Surrogate-model predictions

monoclinic Ga2O3, B atom occupying a Ga site next to a Sb atom occupying a Ga site by ML-predicted HSE06 => E_B (neutral) 0.49 eV
bixbyite Sc2O3, hydrogen interstitial beside a zirconium atom occupying a scandium site by ML-HSE06 => complex binding energy, Zr_Sc(+1) + H_i(-1) → Zr_Sc–H_i(0) 0.56 eV